Surrogate-model predictions

CuAu(101)/WB(110) by ML-predicted r2SCAN+rVV10 (remark: this method has passed no lab check, and failed one on pairs that react) => work of separation 2.7 J/m2
tetragonal CoGa3(100) grown on CsCl-type TiTc(110) by ML-predicted r2SCAN+rVV10 => work of separation 3.7 J/m2